ML estimates for known or invented materials (not calculations).

Compound, Space group, Case, Theory, Remark, Result
Mo3WSc17O36, P1, (012) surface, ML-r2SCAN, -, ionisation energy 4.35 eV
tungsten, Pm-3n, dilute-limit Hf incorporation, ML-r2SCAN, -, solution energy relative to the elemental solute 0.24 eV
amorphous scandium aluminum oxynitride (Sc0.79Al0.21O0.273N0.818), -, -, ML-r2SCAN+rVV10, a learned potential made the glass, formation energy -2.19 eV atom⁻¹
orthorhombic FeAs2(010)/cubic PbSe(110), -, -, ML-r2SCAN+rVV10, this method failed a lab check, W_sep 0.73 J/m²
film of Pb(001) on Sb2O3(100), -, -, ML-r2SCAN+rVV10 with HSE06 band edges, -, Schottky barrier to the conduction band 1.16 eV
Ca4Ge3O12, P-4n2, (001) surface, ML-r2SCAN, -, ionisation energy 4.83 eV
CdZnTe2(110) with a MgRh overlayer, -, -, ML-r2SCAN with HSE06 band edges, this method failed a lab check, Schottky barrier to the conduction band 0.51 eV
ZnTe(110) with a HfGe2 overlayer, -, -, ML-r2SCAN, -, interface energy 0.69 J/m²